# Predictions of a model fitted to DFT for known or invented materials (not calculations)

hexagonal Sr3AlN3 (P63/m), at 300 kelvin
functional: ML-DFT-r2SCAN
lattice thermal conductivity κ_pure of isotopically pure material: 5.4 W/m-K

monoclinic C8H5CuN2O2 (P21/c), at 300 kelvin
functional: ML-DFT-r2SCAN
lattice thermal conductivity κ_pure of isotopically pure material: 1.61 W/m-K

orthorhombic Al16SbAs7P8 (Cmmm), at 300 kelvin
functional: ML-DFT-r2SCAN
lattice thermal conductivity κ_pure of isotopically pure material: 29.1 W/m-K

tetragonal BeGaBS4 (I-4), at 300 kelvin
functional: ML-DFT-r2SCAN
lattice thermal conductivity κ_pure of isotopically pure material: 23.7 W/m-K

rhombohedral Sc3Ga5O12 (R3), temperature: 300
functional: ML-DFT-r2SCAN
average LTC at room temperature excluding isotope scattering, from r2SCAN Boltzmann transport calculations: 6.6 W/m-K

triclinic Ba3LiMg2Sn2H6Rh (P-1), at 300 kelvin
functional: ML-DFT-r2SCAN
lattice thermal conductivity κ_pure of isotopically pure material: 1.82 W/m-K

monoclinic AgScSnSeS2 (P21/c), at 300 kelvin
functional: ML-DFT-r2SCAN
lattice thermal conductivity κ_pure of isotopically pure material: 0.82 W/m-K

orthorhombic Ca2MgAsP (Cmc21), at 300 kelvin
functional: ML-DFT-r2SCAN
lattice thermal conductivity κ_pure of isotopically pure material: 3.5 W/m-K

cubic Dy2CdTe4 (Fd-3m), at 300 kelvin
functional: ML-r2SCAN+rVV10
lattice thermal conductivity κ_pure of isotopically pure material: 2.27 W/m-K

tetragonal SrGa2SbAs (P4212), at 300 kelvin
functional: ML-r2SCAN+rVV10
lattice thermal conductivity κ_pure of isotopically pure material: 2.31 W/m-K

monoclinic Lu2NiO4 (C2/m), at 300 kelvin
functional: ML-DFT-r2SCAN
lattice thermal conductivity κ_pure of isotopically pure material: 6.0 W/m-K

Cs2MnSnTe4 (Fddd), temperature: 300
functional: ML-r2SCAN+rVV10
average LTC at room temperature excluding isotope scattering, from r2SCAN Boltzmann transport calculations: 0.36 W/m-K